Properties predicted by machine learning for possibly hypothetical materials:

ML-DFT (r2SCAN) run on La3Sc2TaN6 in P-1 finished: shear modulus = 102 GPa
ML-r2SCAN+rVV10 run on Rb3Ac3NpS8 in #166 finished: shear modulus = 18.7 GPa
ML-r2SCAN+rVV10 run on Hf4Pd4Sn in #139 finished: shear modulus = 51 GPa
ML-DFT (r2SCAN) run on HfMnIn5 in P4/mmm finished: shear modulus = 26.2 GPa